Values estimated by a neural network for possibly hypothetical materials (not first-principles results).

compound & space group & theory & result \\
\hline
Pt (001) deposited on Ca-terminated CaZrO$_3$ (010) & - & ML-r²SCAN+rVV10 with HSE06 band edges & barrier height Φ$_{Bn}$ 2.54 eV \\
YBi$_2$SbO$_8$(201) & Cmmm, #65 & ML-DFT (r2SCAN) & γ$_{surf}$ 0.63 J/m² \\